Neural-network predictions for real and hypothetical materials (not simulated directly).

BaIr<sub>2</sub>P<sub>2</sub> (No. 139), interchange of one Ir atom and one Ba atom, charge: 0; ML-r2SCAN meta-GGA; formation energy of a pair of neighbouring anti-site defects 6.1 eV
CaFeIn (No. 62), interchange of one In atom and one Fe atom, charge: 0; ML-r2SCAN meta-GGA; formation energy of a pair of neighbouring anti-site defects 0.5 eV